Values estimated by a neural network for real and hypothetical materials.

ML-r²SCAN with HSE06's shift predicts that a-Ga$_{0.22}$Ge$_{0.07}$Sb$_{0.3}$Te$_{0.41}$ (remark: a learned potential made the glass; this method failed a lab check) has a predicted Tauc band gap of 0.56 eV.
ML-r²SCAN with HSE06's shift predicts that amorphous Y57Al28W11Zr4 oxide (remark: a learned potential made the glass; this method failed a lab check) has a predicted Tauc band gap of 4.49 eV.
ML-r²SCAN with HSE06's shift predicts that a-Mg$_{0.68}$Ti$_{0.2}$Si$_{0.12}$O$_{1.32}$ (remark: a learned potential made the glass; this method failed a lab check) has a predicted Tauc band gap of 4.55 eV.
ML-r²SCAN with HSE06's shift predicts that amorphous Ge24Se44Al32 (remark: a learned potential made the glass; this method failed a lab check) has a predicted Tauc band gap of 1.52 eV.
ML-r²SCAN with HSE06's shift gives a-Si$_{0.54}$Lu$_{0.2}$W$_{0.19}$P$_{0.07}$O$_{2.125}$ (remark: a learned potential made the glass; this method failed a lab check) a predicted Tauc band gap of 4.62 eV.
ML-r²SCAN with HSE06's shift gives amorphous Hf46La38Si16 oxide (remark: a learned potential made the glass; this method failed a lab check) a predicted Tauc band gap of 5.66 eV.
ML-r²SCAN with HSE06's shift gives a-Si$_{0.15}$As$_{0.57}$Te$_{0.1}$S$_{0.18}$ (remark: a learned potential made the glass; this method failed a lab check) a predicted Tauc band gap of 1.07 eV.
ML-r²SCAN with HSE06's shift predicts that a-SiCaO$_{x}$N$_{y}$ (Si:Ca = 90:10, O:N = 48:52) (remark: a learned potential made the glass; this method failed a lab check) has a predicted Tauc band gap of 5.08 eV.
ML-r²SCAN with HSE06's shift predicts that a-Ag$_{0.18}$Si$_{0.34}$Sb$_{0.15}$Se$_{0.33}$ (remark: a learned potential made the glass; this method failed a lab check) has a predicted Tauc band gap of 0.62 eV.
ML-r²SCAN with HSE06's shift gives a-In$_{0.05}$Se$_{0.61}$S$_{0.34}$ (remark: a learned potential made the glass; this method failed a lab check) a predicted Tauc band gap of 1.57 eV.
ML-r²SCAN with HSE06's shift predicts that a-Al$_{0.38}$Si$_{0.34}$Mg$_{0.28}$O$_{1.53}$ (remark: a learned potential made the glass; this method failed a lab check) has a predicted Tauc band gap of 5.79 eV.
ML-r²SCAN with HSE06's shift predicts that a-Ta$_{0.59}$Ti$_{0.22}$W$_{0.19}$O$_{2.485}$ (remark: a learned potential made the glass; this method failed a lab check) has a predicted Tauc band gap of 4.18 eV.